Estimated by a model fitted to DFT

Q: What does surrogate r2SCAN+rVV10 give for I4/mmm MoSi2(110) on Pm-3m ErMg(100)?
A: The work of separation per unit area is 3.16 J m-2.